NaCl0.25F0.75 has an ML-estimated band gap energy of 9.25 eV. MgAg2GeSe4 has an ML-estimated band gap energy of 2.05 eV.